According to ML-r²SCAN+rVV10, ε-TaN-type TaN (10−11) with a Nb (110) overlayer (remark: this method failed a lab check) has an ideal work of separation of 4.03 J/m2.
According to ML-r²SCAN+rVV10, CuAlO₂ (01−12) with a Re (0001) overlayer (remark: this method failed a lab check) has an ideal work of separation of 1.62 J/m2.
According to ML-r²SCAN+rVV10, CaO (001) with a Bi (0001) overlayer (remark: this method failed a lab check) has an ideal work of separation of 0.33 J/m2.
According to ML-r²SCAN+rVV10, W-terminated WC (0001) with a Cu₃Au (111) overlayer (remark: this method failed a lab check) has an ideal work of separation of 3.97 J/m2.
According to ML-r²SCAN+rVV10, Pt(111) on ZrO2-ended BaZrO3(001) (cubic perovskite structure) (remark: this method failed a lab check) has an ideal work of separation of 1.37 J/m2.
According to ML-r²SCAN+rVV10, TiAl(101) on Ti-ended Ti3SiC2(0001) (312 MAX structure) (remark: this method failed a lab check) has an ideal work of separation of 4.10 J/m2.
At the ML-r²SCAN+rVV10 level, NiSi (210) with a Nb (110) overlayer (remark: this method failed a lab check) shows an ideal work of separation of 4.01 J/m2.
According to ML-r²SCAN+rVV10, InTaO₄ (010) with an Ag (111) overlayer (remark: this method failed a lab check) has an ideal work of separation of 1.00 J/m2.
At the ML-r²SCAN+rVV10 level, Ga(010) on LaOBr(001) (matlockite structure) (remark: this method failed a lab check) shows an ideal work of separation of 0.23 J/m2.
According to ML-r²SCAN+rVV10, W₂B (101) with a Mo (110) overlayer (remark: this method failed a lab check) has an ideal work of separation of 5.43 J/m2.
At the ML-r²SCAN+rVV10 level, ZrO2-terminated BaZrO₃ (001) with a TiAl (101) overlayer (remark: this method failed a lab check) shows an ideal work of separation of 1.43 J/m2.
At the ML-r²SCAN+rVV10 level, LaInO₃ (001) with a Pt₃Sn (111) overlayer (remark: this method failed a lab check) shows an ideal work of separation of 1.48 J/m2.